Machine-learning estimates, not calculations

trigonal silica(10-10) grown on orthorhombic calcium titanate (001); ML-predicted r2SCAN+rVV10; work of separation: 2.97 J/m²
zircon-type zirconium silicate (100) grown on rhombohedral RbDyO2(0001); ML-predicted r2SCAN+rVV10; work of separation: 0.43 J/m²
cubic YIr2(100) grown on rock-salt potassium fluoride (100); ML-predicted r2SCAN+rVV10 (remark: this method failed a lab check: work of separation); work of separation: 0.8 J/m²
L10 NbIr(101) grown on orthorhombic tin sesquisulfide (001); ML-predicted r2SCAN+rVV10 (remark: this method failed a lab check: work of separation); work of separation: 2.08 J/m²
cubic iron(110) grown on hexagonal vanadium diboride (10-12); ML-predicted r2SCAN+rVV10; work of separation: 4.44 J/m²
hexagonal Zr5Si3(10-10) grown on hexagonal calcium monophosphide (10-10); ML-predicted r2SCAN+rVV10 (remark: this method failed a lab check: work of separation); work of separation: 3.13 J/m²
C49 zirconium disilicide (001) grown on cubic cesium hexachloroplumbate(IV) (100); ML-predicted r2SCAN+rVV10 (remark: this method failed a lab check: work of separation); work of separation: 0.46 J/m²
tetragonal zirconium dihydride (101) grown on tetragonal lead titanate (100); ML-predicted r2SCAN+rVV10 (remark: this method failed a lab check: work of separation); work of separation: 1.76 J/m²
iron(110)/X1 oxyorthosilicate-type lanthanum oxyorthosilicate (100) interface; ML-predicted r2SCAN+rVV10 (remark: this method failed a lab check: a work of adhesion's change between two substrates); work of separation: 1.2 J/m²
Cmcm HfSi2(010) on Fd-3m ZrW2(110); ML-predicted r2SCAN+rVV10; work of separation: 4.64 J/m²
monoclinic Pt6Si5(001) grown on orthorhombic FeAl3Si2(001); ML-predicted r2SCAN+rVV10; work of separation: 3.52 J/m²
tetragonal CoPt(001) grown on cubic cesium hexachloroplumbate(IV) (100); ML-predicted r2SCAN+rVV10 (remark: this method failed a lab check: work of separation); work of separation: 0.56 J/m²
cubic scandium trialuminide (100) grown on tetragonal PdHg(101); ML-predicted r2SCAN+rVV10; work of separation: 2.84 J/m²
fcc silver(100) grown on rhombohedral NaErS2(10-14); ML-predicted r2SCAN+rVV10 (remark: this method failed a lab check: work of separation); work of separation: 0.86 J/m²
hexagonal tungsten diboride (10-12) grown on trigonal silver subfluoride (10-10); ML-predicted r2SCAN+rVV10; work of separation: 2.16 J/m²
rhombohedral SrSn2As2(0001) grown on tetragonal actinium oxychloride (001); ML-predicted r2SCAN+rVV10 (remark: this method failed a lab check: work of separation); work of separation: 0.25 J/m²
vanadium(110)/rock salt-type lithium chloride (001) interface; ML-predicted r2SCAN+rVV10 (remark: this method failed a lab check: a work of adhesion's change between two substrates); work of separation: 0.46 J/m²
WC-type molybdenum phosphide (10-11) grown on silica(101) (P41212); ML-predicted r2SCAN+rVV10 (remark: this method failed a lab check: work of separation); work of separation: 2.39 J/m²
orthorhombic nickel germanide (001) grown on rhombohedral LaCuO3(01-12); ML-predicted r2SCAN+rVV10; work of separation: 3.23 J/m²
L12 NbRh3(110) grown on tetragonal iron platinum (001); ML-predicted r2SCAN+rVV10; work of separation: 4.93 J/m²
cubic LaMg(100) grown on rhombohedral molybdenum disulfide (0001); ML-predicted r2SCAN+rVV10 (remark: this method failed a lab check: work of separation); work of separation: 1.42 J/m²
P63mc AlN(11-20) on R-3 MgTiO3(01-12); ML-predicted r2SCAN+rVV10; work of separation: 3.18 J/m²
tetragonal tin(110) grown on hexagonal BaAg5(10-10); ML-predicted r2SCAN+rVV10; work of separation: 1.49 J/m²
CuAu(101)/zirconia(101) (tetragonal zirconia type) interface; ML-predicted r2SCAN+rVV10 (remark: this method failed a lab check: a work of adhesion's change between two substrates); work of separation: 0.82 J/m²
fcc gold(100) grown on tetragonal PdHg(101); ML-predicted r2SCAN+rVV10; work of separation: 2.32 J/m²
orthorhombic nickel germanide (101) grown on rhombohedral germanium telluride (11-20); ML-predicted r2SCAN+rVV10 (remark: this method failed a lab check: work of separation); work of separation: 1.43 J/m²
rock-salt indium monotelluride (111) grown on orthorhombic titanium digermanide (111); ML-predicted r2SCAN+rVV10; work of separation: 0.98 J/m²
bcc potassium(110) grown on hexagonal niobium diboride (10-11); ML-predicted r2SCAN+rVV10; work of separation: 1.04 J/m²
tetragonal SrNb4O6(001) grown on tetragonal digallium pentatelluride (121); ML-predicted r2SCAN+rVV10 (remark: this method failed a lab check: work of separation); work of separation: 1.16 J/m²
zinc(0001)/YB-terminated aluminium diboride-type yttrium diboride (11−21) interface; ML-predicted r2SCAN+rVV10 (remark: this method has passed no lab check, and failed one on pairs that react); work of separation: 1.81 J/m²
I4/mcm Ta2Si(101) on P4/mmm FePt(101); ML-predicted r2SCAN+rVV10; work of separation: 3.89 J/m²
CsCl-type NdHg(110) grown on tetragonal dimolybdenum boride (001); ML-predicted r2SCAN+rVV10; work of separation: 2.98 J/m²